# Machine-learning estimates for materials that may not exist

Formula  Symmetry  Functional  Birefringence at 589 nm
Bi5SbIn4O15  P1  ML-r2SCAN+U shifted to the HSE06 gap  0.053
Cd3O2F4  #136  ML-r2SCAN+U shifted to the HSE06 gap  0.032
ordered Cs2.25Rb0.75PuF6  #15  ML-r2SCAN shifted to the HSE06 gap  0.0088
PdSrIO6  #31  ML-r2SCAN shifted to the HSE06 gap  0.37
CdSe  #194  ML-r2SCAN shifted to the HSE06 gap  0.109
WTa12O33  #5  ML-r2SCAN shifted to the HSE06 gap  0.065
B16H13BrN2O2  #2  ML-r2SCAN+rVV10 shifted to the HSE06 gap  0.119
GaAg2YS4  #1  ML-r2SCAN shifted to the HSE06 gap  0.133
Rh2BiSc2Am3O12  #16  ML-r2SCAN shifted to the HSE06 gap  0.135
MgSbGaS4  #74  ML-r2SCAN shifted to the HSE06 gap  0.207
AlMgOP  #29  ML-r2SCAN shifted to the HSE06 gap  0.136
CrS3O9  #9  ML-r2SCAN shifted to the HSE06 gap  0.196